Machine-learning estimates for possibly hypothetical materials (not first-principles results):

With ML-r²SCAN+rVV10, we obtain for Pd(111) on a rock salt-structured NaF(110) substrate (remark: this method failed a lab check) an interfacial cleavage energy of 0.65 J/m^2.
Calculations on Pb(001) on a X2 oxyorthosilicate-structured Y$_2$SiO$_5$($\bar{1}$11) substrate with ML-r²SCAN+rVV10 (remark: this method failed a lab check) yield an interfacial cleavage energy of 0.52 J/m^2.